{"formula": "Y3MnGaBS8", "sg": "P3", "case": "temperature: 300 K", "xc": "ML-r2SCAN", "lattice thermal conductivity κl in the c direction [W/(m K)]": 1.44}
{"formula": "Ca2Bi2O2S3", "sg": "C2/m", "xc": "ML-r2SCAN", "P-wave velocity VP [km/s]": 3.96}
{"formula": "AsPb", "sg": "C2/m", "xc": "ML-r2SCAN", "absorption cross section per unit volume of a small sphere in water from 700 to 1350 nm [μm²/μm³]": 3.68}
{"formula": "Ca6AgCo", "sg": "I4/mmm", "xc": "ML-r2SCAN", "estimated band gap with SOC [eV]": 0.00}